Rough figures, taken from calculations and perturbed at random

approximate r²SCAN predicts that vacancy-assisted diffusion of substitutional copper on ruthenium sites in hexagonal elemental ruthenium (Ru) (space group P6₃/mmc) (hcp) has a migration barrier (in all three dimensions) of 2.05 eV.
approximate HSE06 predicts that Ge on Zr's site next to N on O's site in monoclinic ZrO2 (space group P21/c) (remark: the host may rearrange around Ge_Zr–N_O(+7); Ge_Zr–N_O(+7) may not be converged) has a binding energy (positive if they attract) (Ge_Zr(+1) + N_O(+5) + h⁺ → Ge_Zr–N_O(+7)) of 1.69 eV.
approximate HSE06 gives an antimony–vacancy defect pair (Sb_Si–V_Si) in zinc-blende Si₀.₅Ge₀.₅ (ordered mixed crystal) (remark: Sb_Si–v_Si(-2) can rearrange into a lower defect; Sb_Si–v_Si can rearrange into a lower defect) a binding energy (positive if they attract) (Sb_Si(+1) + v_Si(-3) → Sb_Si–v_Si(-2)) of 1.4 eV.
approximate HSE06 gives a boron–lithium defect pair (B_Mg–Li_Mg) in cubic magnesium monoxide (MgO) (space group Fm3̄m) a binding energy (positive if they attract) (between neutral defects) of 6.38 eV.
approximate HSE06 predicts that C on Si's site next to Mg on Si's site in alpha-quartz SiO2 (space group P3221) (remark: C_Si–Mg_Si can rearrange into a lower defect; the host may rearrange around Mg_Si(0)) has a binding energy (positive if they attract) (between neutral defects) of 1.28 eV.
approximate HSE06 predicts that an aluminum–magnesium defect pair (Al_Hf–Mg_Hf) in baddeleyite-type hafnium(IV) oxide has a binding energy (positive if they attract) (Al_Hf(-1) + Mg_Hf(-2) → Al_Hf–Mg_Hf(-3)) of -0.23 eV.
approximate r²SCAN gives migration of the helium interstitial in tetragonal zirconium(IV) silicate (ZrSiO₄) (space group I4₁/amd) (zircon-type, net charge 0) a migration barrier (along [0 0 1]) of 0.66 eV.
approximate HSE06 predicts that Ca on Al's site next to a vacancy of Al in alpha-Al2O3 (space group R-3c) (remark: Ca_Al–v_Al(+2) can rearrange into a lower defect; the host may rearrange around Ca_Al–v_Al(+2); Ca_Al–v_Al can rearrange into a lower defect; v_Al(+2) can rearrange into a lower defect; the host may rearrange around v_Al(+2); v_Al can rearrange into a lower defect) has a binding energy (positive if they attract) (Ca_Al(0) + v_Al(+2) → Ca_Al–v_Al(+2)) of 1.85 eV.
approximate HSE06 gives Ge on Si's site next to a vacancy of C in 4H-SiC (space group P63mc) a binding energy (positive if they attract) (between neutral defects) of 1.05 eV.
approximate HSE06 predicts that O on N's site next to Sc on Ga's site in wurtzite GaN (space group P63mc) has a binding energy (positive if they attract) (O_N(+1) + Sc_Ga(0) → O_N–Sc_Ga(+1)) of 0.4 eV.
approximate HSE06 predicts that a carbon–hafnium defect pair (C_O–Hf_Ga) in β-gallium sesquioxide (space group C2/m) (remark: C_O–Hf_Ga(+5) may not be converged; the host may rearrange around C_O–Hf_Ga(+3); the host may rearrange around C_O–Hf_Ga(+5)) has a transition level below conduction band (+5/+3) of 2.14 eV.
approximate r²SCAN predicts that migration of the fluorine interstitial in tetragonal tin(II) oxide (SnO) (space group P4/nmm) (tetragonal, singly negative) has a migration barrier (within the (0 0 1) plane) of 0.52 eV.
approximate HSE06 predicts that O on N's site next to O on N's site in BN (space group F-43m) has a binding energy (positive if they attract) (between neutral defects) of 1.9 eV.
approximate HSE06 gives a boron–nitrogen defect pair (B_Si–N_O) in orthorhombic disilicon dinitride oxide (Si₂N₂O) (space group Cmc2₁) a binding energy (positive if they attract) (Fermi level at the valence band's top) of 1.93 eV.
approximate HSE06 gives a hafnium–nitrogen defect pair (Hf_In–N_O) in bixbyite diindium trioxide (remark: Hf_In–N_O(+3) has rearranged away from the named sites) a binding energy (positive if they attract) (Hf_In(+1) + N_O(+2) → Hf_In–N_O(+3)) of -0.96 eV.
approximate HSE06 gives a phosphorus–silicon defect pair (P_Si–Siᵢ) in diamond cubic elemental silicon (remark: P_Si–Si_i(0) has rearranged away from the named sites) a binding energy (positive if they attract) (P_Si(+1) + Si_i(-1) → P_Si–Si_i(0)) of 1.4 eV.
approximate r²SCAN gives vacancy-assisted diffusion of substitutional oxygen on sulfur sites in cubic zinc monosulfide (ZnS) (space group F4̄3m) (zinc-blende, doubly positive) a migration barrier (in all three dimensions) of 2.08 eV.
approximate HSE06 predicts that In on Zn's site next to Sn on Zn's site in wurtzite ZnO (space group P63mc) has a binding energy (positive if they attract) (In_Zn(+1) + Sn_Zn(+2) → In_Zn–Sn_Zn(+3)) of -0.44 eV.
approximate HSE06 gives La on Ca's site next to interstitial F in CaF2 (space group Fm-3m) a binding energy (positive if they attract) (Fermi level at mid-gap) of 1.05 eV.
approximate HSE06 gives N on O's site next to interstitial H in rutile GeO2 (space group P42/mnm) a binding energy (positive if they attract) (N_O(0) + H_i(+1) → N_O–H_i(+1)) of -0.03 eV.
approximate HSE06 gives a hafnium–vacancy defect pair (Hf_Al–V_Al) in rhombohedral lanthanum aluminium oxide (space group R3̄c) (remark: the host may rearrange around Hf_Al–v_Al(+2); the host may rearrange around v_Al(+2); a lower state of v_Al(+2) may be missing) a binding energy (positive if they attract) (Fermi level at the valence band's top) of -0.58 eV.
approximate HSE06 predicts that a hafnium–vacancy defect pair (Hf_Al–V_Al) in wurtzite aluminium nitride (space group P6₃mc) (remark: v_Al can rearrange into a lower defect) has a binding energy (positive if they attract) (Hf_Al(+1) + v_Al(-3) → Hf_Al–v_Al(-2)) of 1.98 eV.
approximate HSE06 predicts that Zn on Sn's site next to Zn on Sn's site in rutile SnO2 (space group P42/mnm) (remark: the host may rearrange around Zn_Sn–Zn_Sn(0)) has a binding energy (positive if they attract) (between neutral defects) of 1.85 eV.
approximate HSE06 gives La on Hf's site next to Y on Hf's site in HfSiO4 (space group I41/amd) a binding energy (positive if they attract) (La_Hf(-1) + Y_Hf(-1) → La_Hf–Y_Hf(-2)) of -0.27 eV.